Approximate values from a learned model for real and hypothetical materials (not simulated directly)

At the ML-r²SCAN+rVV10 with HSE06 band edges level, a cubic TiPtGe(110)/trigonal hafnium disulfide (0001) heterostructure shows a valence offset (film less substrate) of 1.1 eV.

According to ML-r²SCAN+rVV10 with HSE06 band edges, an orthorhombic barium iodide (101)/cubic strontium chloride (111) heterostructure has a valence offset (film less substrate) of 1.7 eV.

At the ML-r²SCAN+rVV10 with HSE06 band edges level, a tetragonal Ca4As2O(001)/PbFCl-type barium hydride chloride (001) heterostructure shows a valence offset (film less substrate) of 2.4 eV.

At the ML-r²SCAN+rVV10 with HSE06 band edges level, an orthorhombic InGaN2(100) [wurtzite (11-20)]/orthorhombic La2TiO5(001) heterostructure shows a valence offset (film less substrate) of 1.8 eV.

At the ML-r²SCAN+rVV10 with HSE06 band edges level, P4/nmm SnO(001) on R-3m Ba2NF(10-14) shows a valence offset (film less substrate) of 0.1 eV.

At the ML-r²SCAN+rVV10 with HSE06 band edges level, a rhombohedral Ba3Nb2O8(0001)/cubic barium selenide (100) heterostructure shows a valence offset (film less substrate) of -2.5 eV.

At the ML-r²SCAN+rVV10 with HSE06 band edges level, R-3m CuCrO2(01-12) on Pn-3m Cu2O(110) shows a valence offset (film less substrate) of -0.6 eV.

According to ML-r²SCAN+rVV10 with HSE06 band edges, Fd-3m MgAl2O4(110) on Pm-3m BaZrO3(100) has a valence offset (film less substrate) of -0.8 eV.

According to ML-r²SCAN+rVV10 with HSE06 band edges, a monoclinic lead sesquioxide (100)/cubic cadmium telluride (111)B heterostructure has a valence offset (film less substrate) of -1.2 eV.

According to ML-r²SCAN+rVV10 with HSE06 band edges, a cubic lead sulfide (100)/A-type neodymium oxide (0001) heterostructure (remark: 4f levels left out) has a valence offset (film less substrate) of 2.2 eV.

At the ML-r²SCAN+rVV10 with HSE06 band edges level, Fm-3m NaBr(100) on P4/nmm BaZrN2(001) shows a valence offset (film less substrate) of -2.5 eV.

According to ML-r²SCAN+rVV10 with HSE06 band edges, a cubic cesium fluoride (100)/perovskite lanthanum lutetium oxide (001) heterostructure has a valence offset (film less substrate) of -3.3 eV.

At the ML-r²SCAN+rVV10 with HSE06 band edges level, P-3m1 La2O3(0001) on F-43m BN(110) shows a valence offset (film less substrate) of -0.5 eV.

At the ML-r²SCAN+rVV10 with HSE06 band edges level, P42/mnm TiO2(110) on I222 Ag2BaSnSe4(010) shows a valence offset (film less substrate) of -2.9 eV.

According to ML-r²SCAN+rVV10 with HSE06 band edges, a tetragonal PZT 50/50 (110) [perovskite (100)]/tetragonal magnesium fluoride (100) heterostructure has a valence offset (film less substrate) of 4.1 eV.

According to ML-r²SCAN+rVV10 with HSE06 band edges, a hexagonal aluminum nitride (10-10)/cubic silicon(110) heterostructure has a valence offset (film less substrate) of -2.7 eV.

According to ML-r²SCAN+rVV10 with HSE06 band edges, an orthorhombic indium(I) bromide (010)/cubic gallium phosphide (110) heterostructure has a valence offset (film less substrate) of 0.3 eV.

According to ML-r²SCAN+rVV10 with HSE06 band edges, an orthorhombic ScAlN2(100) [wurtzite (11-20)]/enargite Cu3AsS4(110) heterostructure has a valence offset (film less substrate) of -0.7 eV.

At the ML-r²SCAN+rVV10 with HSE06 band edges level, a cubic magnesium stannide (111)/rhombohedral barium hexafluorogermanate (11-20) heterostructure shows a valence offset (film less substrate) of 7.0 eV.

At the ML-r²SCAN+rVV10 with HSE06 band edges level, a rock-salt holmium nitride (100)/kesterite CZTS(100) heterostructure (remark: 4f levels left out) shows a valence offset (film less substrate) of 0.6 eV.

According to ML-r²SCAN+rVV10 with HSE06 band edges, a tetragonal gold(I) iodide (001)/cubic gallium arsenide (100) heterostructure, coincidence cell 2 has a valence offset (film less substrate) of -0.9 eV.

At the ML-r²SCAN+rVV10 with HSE06 band edges level, a cubic chromium nitride (100)/tetragonal magnesium fluoride (100) heterostructure shows a valence offset (film less substrate) of 6.2 eV.

At the ML-r²SCAN+rVV10 with HSE06 band edges level, F-43m GaN(110) on F-43m SiGe(110), fit 2 shows a valence offset (film less substrate) of -2.2 eV.

According to ML-r²SCAN+rVV10 with HSE06 band edges, P-3m1 La2O2S(0001) on Fm-3m CeO2(111) has a valence offset (film less substrate) of 0.8 eV.